Al3Ga3N2O6 in I-4 / ML-HSE06 / electronic contribution to the dielectric constant: 3.3
Si2Ta6S11 in P-3m1, #164 / ML-r²SCAN+U / incompressibility: 74 GPa
Zr2Rh on CdTe(001) / ML-r2SCAN / γ_int: 0.1 J m-2
Sr14ZnNiO16 in P21/c, #14 / ML-r²SCAN+U (remark: without LO-TO splitting) / highest Γ-point phonon frequency: 502 1/cm
Nb3MoS6 in P4/mbm, Mo and S on each other's sites, charge: 0 / ML-r2SCAN / formation energy of a close antisite pair: 6.4 eV
Cr in Im-3m, dilute Ga solute / ML-r2SCAN / solution enthalpy referenced to the pure solute element: -0.2 eV
1L GaSe supported on NiAl(110) / ML-r²SCAN+rVV10 with HSE06 band edges (remark: this method failed a lab check) / Ec − EF at the interface: 1.0 eV
non-crystalline Zr–Ni–B (57 at.% Zr, 25 at.% Ni and 18 at.% B) / ML-r2SCAN (remark: a learned potential made the glass) / formation energy: -0.3 eV per atom
CrRh5 in Cmmm, #65 / ML-r2SCAN / plasma energy ħω_p: 5.9 eV
ZrIr2 on InAlAs2(001) / ML-r²SCAN with HSE06 band edges (remark: this method failed a lab check) / Ec − EF at the interface: 0.5 eV
bilayer SrHBr / ML-r²SCAN+rVV10 (remark: this method failed a lab check) / separation energy per unit area: 0.32 J m-2
Au2Al2Sn in Pbam, #55 / ML-r2SCAN / formation energy from the elements: -0.3 eV per atom
P63/mmc Ti2GaC(0001) on Pnma SrCaSn(001) / ML-r²SCAN+rVV10 with HSE06 band edges (remark: this method failed a lab check) / Ec − EF at the interface: 0.3 eV
Al2GeO4F2 in Pnma, #62, Ag_i, at the allowed chemical potentials that minimize its formation energy / ML-r²SCAN with HSE06 band edges (remark: further charges may be stable) / defect formation energy at mid-gap: 4.0 eV
Tb3HfAsSe2O3 in P-1, #2, C_As / ML-r²SCAN with HSE06 band edges (remark: further charges may be stable; 4f levels left out) / acceptor ionization energy (0/−): 0.2 eV
Bi3FeO7 in P21, #4, interchange of one Bi atom and one Fe atom, charge: 0 / ML-r²SCAN+U / formation energy of a close antisite pair: 0.0 eV
LiAc2NbO6 in P-62m / ML-r2SCAN / formation energy from the elements: -3.3 eV per atom
La3NiPd(011) in P21/m, #11 / ML-r2SCAN / E_vac − EF: 2.6 eV
Y3Sb2Se in P-3m1, #164 / ML-r2SCAN / predicted Eg: 0.0 eV
Si–Sb–Te–S glass (9 at.% Si, 10 at.% Sb, 44 at.% Te and 37 at.% S) / ML-HSE06 (remark: a learned potential made the glass) / predicted bandgap without tail states: 1.6 eV
Cr2ZrSe4 in C2/m, #12 / ML-r²SCAN+rVV10 (remark: without LO-TO splitting) / highest Γ-point phonon frequency: 264 1/cm
BiRhS in P213, Cl on S's site / ML-DD-RSH-CAM (remark: further charges may be stable) / (+/0) CTL above the VBM: 0.8 eV
SiSb2 in P3221 / ML-r2SCAN / ε(0): 17
LiInNiAl in F-43m, #216 / ML-r2SCAN / electron-phonon resistivity at 300 K: 7 uOhm cm
fcc Cu, dilute solid solution of tellurium / ML-r2SCAN / solution enthalpy referenced to the pure solute element: 1.3 eV
rhombohedral GaMo4Se8, interchange of one Mo atom and one Ga atom, charge: 0 / ML-r²SCAN+rVV10 / formation energy of a close antisite pair: 2.4 eV
hexagonal InN(11-20) with a rhombohedral Ga2O3(0001) overlayer, fit 3 / ML-r²SCAN+rVV10 (remark: this method failed a lab check) / work of separation per unit area: 1.6 J m-2
Zr2VO2 in I4/mmm, #139 / ML-r2SCAN / incompressibility: 189 GPa
PmScMn4V2O12 in P21/c, V and Sc on each other's sites, charge: 0 / ML-r2SCAN / formation energy of a close antisite pair: 1.1 eV
CaBiFeTiO6 in R3 / ML-r²SCAN+U / incompressibility: 137 GPa
β-(Al0.75In0.25)2O3/β-Al0.75In0.25GaO3 interface (substrate: β-Al1.5Ga0.5O3(−201)) / an ML model of a dielectric-dependent hybrid + spin-orbit coupling (remark: this method failed a lab check) / electron barrier from β-Al1.5In0.5O3 into β-Al0.75In0.25GaO3: -0.4 eV
Ta3B4/AlGaAs2(001) Schottky junction / ML-r2SCAN / γ_int: 1.8 J m-2